# Properties predicted by machine learning for possibly hypothetical materials (not calculations)

Calculations on Rb₂RaSm₂Ag₆Br₁₆ (space group P2₁) with ML-r2SCAN and r2SCAN+rVV10 yield an ε(0) of 9.

Calculations on BiO(NO₃) (space group Pcca) with ML-r2SCAN and r2SCAN+rVV10 yield an ε(0) of 30.

With ML-r2SCAN+U and HSE06, we obtain for SrCo₂V₂O₈ (space group I4₁cd) an ε(0) of 13.

Calculations on Ga₁₁O₁₂ (space group P-1) with ML-r2SCAN+U and HSE06 yield an ε(0) of 10.

With ML-r2SCAN+rVV10 and HSE06, we obtain for (B₃P₄H₁₆)(BF₄) (space group Cm) an ε(0) of 3.7.

With ML-r2SCAN+U and HSE06, we obtain for Ni₃Fe₂O₆ (space group C2/m) an ε(0) of 14.

Calculations on Ca₃Ti₂O₇ (space group I4/mmm) with ML-HSE06 yield an ε(0) of 139.

With ML-r2SCAN, we obtain for Li₂HfS₃ (space group C2/m) an ε(0) of 25.

Calculations on Ag₃NbSe₄ (space group P-43m) with ML-r2SCAN and r2SCAN+rVV10 yield an ε(0) of 5.8.

With ML-r2SCAN, we obtain for PrAuO₂ (space group R-3m) an ε(0) of 12.

With ML-r2SCAN and r2SCAN+rVV10, we obtain for Bi₂Te₂S (space group R3m) an ε(0) of 76.

Calculations on PbCd₃Se₄ (space group Pmn2₁) with ML-r2SCAN and r2SCAN+rVV10 yield an ε(0) of 13.

Calculations on Sr₆SeS₅ (space group C2/m) with ML-r2SCAN and r2SCAN+rVV10 yield an ε(0) of 10.

Calculations on Ca₂OTe (space group Cmcm) with ML-r2SCAN yield an ε(0) of 13.

With ML-r2SCAN and r2SCAN+rVV10, we obtain for C₉H₁₅CoNO₇P₂ (space group Cc) an ε(0) of 4.3.

Calculations on KI3O8 (space group P-4) with ML-r2SCAN yield an ε(0) of 13.

With ML-r2SCAN+rVV10 and PBEsol+U, we obtain for Be₄Zn₄Cd₂Te₈SeO (space group R3m) an ε(0) of 11.

Calculations on Pb3TiO5 (space group Pmm2) with ML-r2SCAN yield an ε(0) of 32.

Calculations on V₂GaF₅ (space group C2/c) with ML-r2SCAN and r2SCAN+rVV10 yield an ε(0) of 9.

Calculations on CeHf7O16 (space group P1) with ML-r2SCAN yield an ε(0) of 23.

With ML-r2SCAN and r2SCAN+rVV10, we obtain for Sn₃MoO₆ (space group C2/c) an ε(0) of 26.

With ML-r2SCAN, we obtain for CsTi₂(PO₄)₃ (space group R-3c) an ε(0) of 15.

With ML-PBEsol+U, we obtain for BaMnO₂Cl (space group Cmcm) an ε(0) of 10.

Calculations on Zn₃₁SnO₁₆Se₁₆ (space group C2) with ML-r2SCAN yield an ε(0) of 13.

With ML-r2SCAN, with HSE06's ε∞, we obtain for Y₅Cd₃AsW₂O₁₈ (space group I4₁/acd) an ε(0) of 21.

Calculations on Zn₅Sn₃(CN₂)₂N₆ (space group R-3m) with ML-r2SCAN yield an ε(0) of 21.

With ML-r2SCAN and HSE06, we obtain for Ho2Cu(SO4)2(GeO3)2 (space group P1) an ε(0) of 8.

Calculations on BaYSi₈N₁₁ (space group C222) with ML-r2SCAN yield an ε(0) of 13.

With ML-r2SCAN and r2SCAN+rVV10, we obtain for CdTe (space group P3₂21) an ε(0) of 20.

With ML-r2SCAN and HSE06, we obtain for ordered Ba₀.₈Sr₀.₂O (space group R-3m) an ε(0) of 39.

Calculations on melilite Sr₂CoSi₂O₇ with ML-r2SCAN and HSE06 yield an ε(0) of 8.

Calculations on MgCaTe₂ (space group P-3m1) with ML-r2SCAN and r2SCAN+rVV10 yield an ε(0) of 14.